Machine-learning estimates, not calculations

| crystal | functional | remark | result |
|---|---|---|---|
| CuAu(101) on Al-ended V2AlC(0001) (211 MAX structure) | estimated r2SCAN+rVV10 | this method has passed no lab check, and failed one on pairs that react | work of interfacial separation per unit area 3.22 J/m^2 |
| Cu<sub>2</sub>GeSe<sub>3</sub>(010) (Cc) with a TaGe<sub>2</sub>(10-10) (P6<sub>2</sub>22) overlayer | estimated r2SCAN+rVV10 | this method failed a lab check: work of separation | interface separation energy 1.65 J/m^2 |
| MgGeP<sub>2</sub>(001) (I-42d) with a BaO(100) (Fm-3m) overlayer | estimated r2SCAN+rVV10 | - | interface separation energy 1.51 J/m^2 |
| P63/mmc ZrNi3(0001) on I4/mmm Sr2TiO4(001) | estimated r2SCAN+rVV10 | this method failed a lab check: work of separation | interface separation energy 1.35 J/m^2 |
| K<sub>2</sub>PdCl<sub>4</sub>(100) (P4/mmm) with a KHoS<sub>2</sub>(0001) (R-3m) overlayer | estimated r2SCAN+rVV10 | - | interface separation energy 0.79 J/m^2 |
| BaTiO<sub>3</sub>(110) (P4mm) with a VB<sub>2</sub>(10-11) (P6/mmm) overlayer | estimated r2SCAN+rVV10 | this method failed a lab check: work of separation | interface separation energy 1.29 J/m^2 |
| Hf<sub>2</sub>Te(001) (C2/m) with a Ta<sub>3</sub>B<sub>2</sub>(110) (P4/mbm) overlayer | estimated r2SCAN+rVV10 | - | interface separation energy 2.57 J/m^2 |
| film of I4̄2m Cu₂ZnGeS₄(110) on P1̄ In₄Sn₃O₁₂(100) | estimated r2SCAN+rVV10 | - | interface separation energy 0.95 J/m^2 |
| Pm-3m ZrRh3(111) on P4/mmm NbRu(110) | estimated r2SCAN+rVV10 | - | interface separation energy 5.03 J/m^2 |
| Im-3m Cr(111) on Pm-3m TaIr3(111) | estimated r2SCAN+rVV10 | - | interface separation energy 4.3 J/m^2 |
| ThSe(100) (Fm-3m) with a PtGe<sub>2</sub>(110) (Pnnm) overlayer | estimated r2SCAN+rVV10 | - | interface separation energy 1.68 J/m^2 |
| P4/mbm Nb3Si2(100) on Fm-3m Rb2PtCl6(100) | estimated r2SCAN+rVV10 | this method failed a lab check: work of separation | interface separation energy 1.77 J/m^2 |
| LiI(110) (Fm-3m) with a Rb<sub>2</sub>PbCl<sub>6</sub>(110) (Fm-3m) overlayer | estimated r2SCAN+rVV10 | - | interface separation energy 0.24 J/m^2 |
| film of Pnma LaCrO₃(110) on Pnnm FeP₂(010) | estimated r2SCAN+rVV10 | - | interface separation energy 1.84 J/m^2 |
| TiGa<sub>3</sub>(101) (I4/mmm) with a NdPt<sub>2</sub>(100) (Fd-3m) overlayer | estimated r2SCAN+rVV10 | - | interface separation energy 3.19 J/m^2 |
| CdS(100) (F-43m) with a Pb<sub>2</sub>OClF(010) (Cmme) overlayer | estimated r2SCAN+rVV10 | - | interface separation energy 1.14 J/m^2 |